Approximate values: calculated results with some random noise added.

The approximate HSE binding energy (positive if they attract) (Fermi level at the host's own trapped hole's level) for an In vacancy neighboring a Si-on-In substitution (V_In–Si_In) in c-In2O3 (remark: the host may rearrange around Si_In–v_In(+3); v_In(+2) can rearrange into a lower defect; the host may rearrange around v_In(+2)) is about 0.69 eV.
If approximate r2SCAN+rVV10 with HSE06 band edges is used for an OsSb2 (110)/AlInP2 (112) [zincblende (110)] junction, the resulting valence offset (film less substrate) is 0.3 eV.
As for the O self-interstitial neighboring a Si-on-La substitution (O_i–Si_La) in hexagonal La2O3 (P-3m1, No. 164), the transition level above valence band (+1/-1) with approximate HSE comes out at 1.95 eV.
The approximate HSE energy relative to the main interface site (in place of N, in the fourth atomic layer of GaN) for S in place of N at the interface of AlN on GaN(0001) (2.85×10¹⁴ per cm²) is about 0.02 eV.
In this work, the electron barrier for Na2HgO2 (001) covered by β-MoTe2 (001) (remark: this method failed a lab check: a barrier's change between two metals on one substrate) at the approximate r2SCAN+rVV10 with HSE06 band edges level is 2.19 eV.
In the approximate r²SCAN description of migration of the Ag_Au–V_Au pair in fcc Au, the activation energy of diffusion is 0.8 eV.
For an Y-on-Zr substitution neighboring a Ga-on-Zr substitution (Y_Zr–Ga_Zr) in m-ZrO2 (remark: the host may rearrange around Ga_Zr–Y_Zr(0)), the metastable transition level below conduction band (0/-1) expected from approximate HSE is 3.55 eV.
Method: approximate HSE; property: energy relative to the main interface site (in place of Si, in the interior of Si0.5Ge0.5); structure: the Si0.5Ge0.5/Si(110) heterostructure with an interfacial Ge or Si atom replaced by Tl (2D concentration of 1.19×10¹⁴ atoms per cm²) (remark: the alloy is an ordered stand-in); value: about 0.03 eV.
Approximate HSE06+SOC puts the segregation energy from the bulk for As-doped a-Ti0.50(Si,Ge)0.50/Si0.5Ge0.5 contact sample 7 (dopant on Si site 1, plane 3, coordination: 3 Ge + 1 Si) at about -0.60 eV.
Note on the As–vacancy pair (V_C–As_C) in C (Fd-3m, No. 227): transition level above valence band (+1/0) with approximate HSE is 1.18 eV.
At the approximate r²SCAN level, the upper bound on the migration barrier (in all three dimensions) for Ni_i diffusion in rhombohedral LiTaO3 (doubly positive, unpaired electrons: 2) is 1.90 eV.
With the approximate HSE functional, the migration barrier (within the (0 0 1) plane) for migration of the N_S–V_S pair in bulk 2H-MoS2 (singly negative, unpaired electrons: 2) works out to about 2.6 eV.
At the approximate r²SCAN level, the unrelaxed work of separation for the largely disordered Sr/ZrO2 interface, interfacial oxygen 4.5 nm⁻² (remark: a learned potential made the glass) is about 3.4 J/m².
